Machine-learning estimates, not calculations

Task: estimate the estimated HSE06 hybrid DFT result for the Clᵢ-Nᵢ associate in beta-gallium oxide in C2/m, monoclinic.
Answer: pair binding energy for Clᵢ (q = +1) + Nᵢ (q = +2) → (Clᵢ-Nᵢ) (q = +3) (positive = bound) -0.55 eV

Task: estimate the ML-estimated HSE06 hybrid DFT result for the Sn_Zn-Niᵢ associate in zincite (zinc oxide) (remark: shallow levels aren't counted).
Answer: ε(3+/4+) − Ev 0.12 eV

Task: estimate the ML-predicted HSE06 hybrid DFT result for a vacancy of B next to interstitial O in cubic BAs in F-43m.
Answer: pair binding energy for V_B (q = -1) + Oᵢ (q = 0) → (V_B-Oᵢ) (q = -1) (positive = bound) 1.63 eV

Task: estimate the ML-HSE06 hybrid DFT result for Ge on Zr's site next to Mn on Zr's site in monoclinic ZrO2 in P21/c (remark: shallow levels aren't counted).
Answer: Ec − ε(-/0) 3.25 eV

Task: estimate the ML-estimated HSE06 hybrid DFT result for the Ge_Si-Re_Si associate in 4H-silicon carbide (remark: shallow levels aren't counted).
Answer: Ec − ε(0/+) 1.3 eV

Q: What does surrogate HSE06 hybrid DFT give for the Si_Ca-Fᵢ associate in cubic calcium fluoride?
A: The pair binding energy for Si_Ca (q = 0) + Fᵢ (q = -1) → (Si_Ca-Fᵢ) (q = -1) (positive = bound) is 0.67 eV.

Q: What does ML-predicted HSE06 hybrid DFT give for P on Si's site next to Zr on Si's site in β-Si3N4 in P63/m?
A: The pair binding energy for neutral pair from neutral constituents (positive = bound) is 1.32 eV.

Q: What does estimated HSE06 hybrid DFT give for the O_N-Mnᵢ associate in wurtzite gallium nitride (remark: shallow levels aren't counted)?
A: The ε(0/+) − Ev is 3.08 eV.

Task: estimate the surrogate HSE06 hybrid DFT result for the C_Si-Na_Si associate in α-quartz silica in P3₂21, trigonal.
Answer: pair binding energy for Fermi level at the conduction band minimum (positive = bound) 0.79 eV

Task: estimate the surrogate HSE06 hybrid DFT result for the Zn_Ga-Feᵢ associate in zinc-blende gallium phosphide in F4̄3m, cubic.
Answer: pair binding energy for Zn_Ga (q = -1) + Feᵢ (q = +1) → (Zn_Ga-Feᵢ) (q = 0) (positive = bound) 0.59 eV

Q: What does ML-HSE06 hybrid DFT give for the B_Ge-F_Ge associate in diamond-cubic germanium in Fd3̄m, cubic?
A: The pair binding energy for neutral pair from neutral constituents (positive = bound) is 0.91 eV.

Task: estimate the ML-predicted HSE06 hybrid DFT result for Se on O's site next to interstitial Ti in rutile TiO2 in P42/mnm (remark: shallow levels aren't counted).
Answer: ε(6+/8+) − Ev 0.47 eV

Q: What does estimated HSE06 hybrid DFT give for F on S's site next to a vacancy of S in 2H-WS2 in P63/mmc?
A: The pair binding energy for Fermi level in the middle of the gap (positive = bound) is 0.28 eV.

Q: What does ML-estimated HSE06 hybrid DFT give for the Be_In-Ti_In associate in cubic indium oxide?
A: The pair binding energy for Be_In (q = +1) + Ti_In (q = +1) → (Be_In-Ti_In) (q = +2) (positive = bound) is -0.02 eV.

Task: estimate the ML-predicted r2SCAN meta-GGA result for migration of the Fe_Hf–V_Hf pair in polar orthorhombic hafnium oxide (5- charge state).
Answer: migration barrier 2.37 eV

Q: What does surrogate HSE06 hybrid DFT give for the Sr_In-Fᵢ associate in IGZO in P2/m, monoclinic (ordered arrangement of the alloy atoms)?
A: The pair binding energy for neutral pair from neutral constituents (positive = bound) is 1.14 eV.

Task: estimate the ML-r2SCAN meta-GGA result for migration of the potassium interstitial in zinc-blende indium phosphide (1+ charge state).
Answer: migration barrier 1.11 eV

Task: estimate the ML-HSE06 hybrid DFT result for the F_O-Te_O associate in α-alumina in R3̄c, rhombohedral (remark: shallow levels aren't counted).
Answer: ε(4+/5+) − Ev 0.21 eV

Task: estimate the ML-predicted r2SCAN meta-GGA result for migration of the cobalt interstitial in bixbyite yttrium oxide (neutral charge state).
Answer: migration barrier 0.83 eV

Q: What does ML-estimated HSE06 hybrid DFT give for migration of the tin interstitial in zinc-blende ZnSe (2+ charge state)?
A: The migration barrier is 1.04 eV.

Q: What does ML-HSE06 hybrid DFT give for the Cl_S-Mg_Mo associate in 2H-molybdenum disulfide (remark: shallow levels aren't counted)?
A: The ε(2-/-) − Ev is 0.9 eV.

Task: estimate the ML-estimated HSE06 hybrid DFT result for Sr on Sc's site next to a vacancy of Sc in cubic Sc2O3 in Ia-3.
Answer: pair binding energy for Fermi level in the middle of the gap (positive = bound) -0.43 eV

Q: What does ML-predicted HSE06 hybrid DFT give for the Ca_La-Hf_La associate in rhombohedral perovskite lanthanum aluminate (remark: shallow levels aren't counted)?
A: The ε(+/2+) − Ev is 0.07 eV.

Task: estimate the ML-HSE06 hybrid DFT result for the Si_La-Liᵢ associate in hexagonal lanthanum oxide in P3̄m1, trigonal.
Answer: pair binding energy for neutral pair from neutral constituents (positive = bound) 1.19 eV